Estimates, from a fitted model

# ML-estimated thermal conductivity [W/(m K)]; ML-estimated Young's modulus [GPa]
Ca2.88Fe0.072Cd0.018Mn0.03Al2Si3O12: 6.6 259
NaAgN2O6: 1.00 25.3
NaSrF3 (Pm-3m, cubic): 2.79 72
lithium hydroselenide (LiHSe): 3.58 21.3
BaAg2Si0.1Ge0.9Se4: 0.460 39.5
LaY3O6: 4.41 164
LiY0.82Sc0.18F4: 4.36 89
LiV3HgS6: 1.41 79
CsMgSb (P4/nmm, tetragonal): 2.21 31.8
AgBiO2: 1.75 53
BaO9SeW2: 1.46 72
Cu3NbS3.87Se0.13: 3.67 63
AgBSeO: 1.33 34.6
CeB2P12Ir2Ru4: 6.3 245
Ba2GaSb3F22: 1.30 41.5
NaNdMo2O8: 2.48 81
GdErSb2: 8.7 92
GdClS: 1.40 68
Hg3Sb2: 5.1 30.2
Y2HfSn4Se6S3: 0.59 59
SrGaO2(NO3): 1.67 75
O3I5: 1.26 23.0
GeO: 6.4 74
Zn0.5Be0.5Se: 8.8 99